# Approximate values from a learned model for materials that may not exist (not simulated directly)

Formula; Symmetry; Theory; Remark; Result
Cu3TeSe2; Imm2; ML-PBEsol; -; compression modulus 75 GPa
monolayer InSe on HfN(100); -; ML-r²SCAN+rVV10; -; unrelaxed work of adhesion 2.21 J m-2
monolayer SnO contacted by As(0001); -; ML-r²SCAN+rVV10 with HSE06 band edges; this method failed a lab check; electron injection barrier 2.04 eV
CuGa3V4O16 (copper gallium vanadium oxide); P2/m; ML-r²SCAN+U; without LO-TO splitting; highest-frequency Γ mode without LO–TO splitting 997 cm^-1